Estimates for ideal, clean interfaces

According to ML-predicted r2SCAN+rVV10, Fm-3m Al(111) on Pnma P2O5(100) (remark: this method failed a lab check: work of separation) has a work of interfacial separation of 0.32 J/m^2.
According to ML-predicted r2SCAN+rVV10, a Ca(100) [Fm-3m]/NdSe(100) [Fm-3m] stack has a work of interfacial separation of 0.78 J/m^2.
According to ML-predicted r2SCAN+rVV10, a Pd<sub>3</sub>Sn(111) [Pm-3m]/NbSb<sub>2</sub>(10-1) [C2/m] stack has a work of interfacial separation of 1.69 J/m^2.
According to ML-predicted r2SCAN+rVV10, Pm-3m FeRh(110) on P63/mcm Ti5Si3(10-10) has a work of interfacial separation of 4.36 J/m^2.
At the ML-predicted r2SCAN+rVV10 level, a LuIr<sub>2</sub>(110) [Fd-3m]/HfSi<sub>2</sub>(010) [Cmcm] stack shows a work of interfacial separation of 5.02 J/m^2.
According to ML-predicted r2SCAN+rVV10, a SnSe(100) [Pnma]/HfO<sub>2</sub>(210) [Pca2<sub>1</sub>] stack has a work of interfacial separation of 0.67 J/m^2.
At the ML-predicted r2SCAN+rVV10 level, a Nb<sub>3</sub>Au(100) [Pm-3n]/V<sub>6</sub>Si<sub>5</sub>(010) [Ibam] stack shows a work of interfacial separation of 4.93 J/m^2.
According to ML-predicted r2SCAN+rVV10, a HfMo<sub>2</sub>(110) [Fd-3m]/Ag(111) [Fm-3m] stack has a work of interfacial separation of 2.98 J/m^2.
According to ML-predicted r2SCAN+rVV10, P63/mmc Ta4AlC3(0001) on Fd-3m LaRh2(111) has a work of interfacial separation of 3.3 J/m^2.
According to ML-predicted r2SCAN+rVV10, a Mo<sub>3</sub>Al<sub>2</sub>C(100) [P4<sub>1</sub>32]/PdGa(100) [P2<sub>1</sub>3] stack has a work of interfacial separation of 3.17 J/m^2.
At the ML-predicted r2SCAN+rVV10 level, La(001) bonded to Ta<sub>2</sub>Si(101) (CuAl2 structure) (remark: this method has passed no lab check, and failed one on pairs that react) shows a work of separation (WoS) of 2.61 J/m^2.
According to ML-predicted r2SCAN+rVV10, an Y<sub>5</sub>Ge<sub>3</sub>(0001) [P6<sub>3</sub>/mcm]/Bi<sub>2</sub>Se<sub>3</sub>(0001) [R-3m] stack (remark: this method failed a lab check: work of separation) has a work of interfacial separation of 2.48 J/m^2.
According to ML-predicted r2SCAN+rVV10, a Co<sub>2</sub>FeAl(110) [Fm-3m]/GdTaO<sub>4</sub>(001) [P2/c] stack (remark: this method failed a lab check: work of separation) has a work of interfacial separation of 1.12 J/m^2.
At the ML-predicted r2SCAN+rVV10 level, a CrO<sub>2</sub>(100) [P4<sub>2</sub>/mnm]/PtAl(110) [P2<sub>1</sub>3] stack shows a work of interfacial separation of 2.27 J/m^2.
At the ML-predicted r2SCAN+rVV10 level, a ScAs(100) [Fm-3m]/CuGaS<sub>2</sub>(110) [I-42d] stack (remark: this method failed a lab check: work of separation) shows a work of interfacial separation of 0.95 J/m^2.
At the ML-predicted r2SCAN+rVV10 level, a LiO(10-12) [P6<sub>3</sub>/mmc]/TiO<sub>2</sub>(110) [P4<sub>2</sub>/mnm] stack shows a work of interfacial separation of 0.84 J/m^2.
At the ML-predicted r2SCAN+rVV10 level, a TmMg(100) [Pm-3m]/BaI<sub>2</sub>(001) [Pnma] stack (remark: this method failed a lab check: work of separation) shows a work of interfacial separation of 0.78 J/m^2.
According to ML-predicted r2SCAN+rVV10, a NbGa<sub>3</sub>(001) [I4/mmm]/LuIr<sub>2</sub>(110) [Fd-3m] stack has a work of interfacial separation of 4.15 J/m^2.
At the ML-predicted r2SCAN+rVV10 level, a KLaTe<sub>2</sub>(01-12) [R-3m]/SrCaSi(001) [Pnma] stack shows a work of interfacial separation of 0.7 J/m^2.
According to ML-predicted r2SCAN+rVV10, a MnSb(10-11) [P6<sub>3</sub>/mmc]/Na<sub>2</sub>S(111) [Fm-3m] stack (remark: this method failed a lab check: work of separation) has a work of interfacial separation of 0.57 J/m^2.
At the ML-predicted r2SCAN+rVV10 level, Ni(001) bonded to O-ended PdCoO<sub>2</sub>(0001) (delafossite structure) (remark: this method has passed no lab check, and failed one on pairs that react) shows a work of separation (WoS) of 4.23 J/m^2.
At the ML-predicted r2SCAN+rVV10 level, P63/mcm Zr5Al3C(10-11) on R-3m RbTbSe2(10-14) (remark: this method failed a lab check: work of separation) shows a work of interfacial separation of 1.32 J/m^2.
According to ML-predicted r2SCAN+rVV10, a Nb<sub>2</sub>AlC(0001) [P6<sub>3</sub>/mmc]/GeTe(11-20) [R3m] stack (remark: this method failed a lab check: work of separation) has a work of interfacial separation of 2.98 J/m^2.
According to ML-predicted r2SCAN+rVV10, a Cr<sub>3</sub>C<sub>2</sub>(101) [Pnma]/BaNbO<sub>3</sub>(100) [Pm-3m] stack has a work of interfacial separation of 2.73 J/m^2.